Surrogate-model predictions:

crystal & space group & functional & plasma energy [eV] \\
\hline
V$_{12}$ZrGa$_3$ & Pmmm & ML-r²SCAN & 1.96 \\